Surrogate-model predictions

surrogate r²SCAN+rVV10 gives a TiAl(110) [P4/mmm]/Mo2N(100) [I41/amd] junction a work of separation of 4.28 J/m².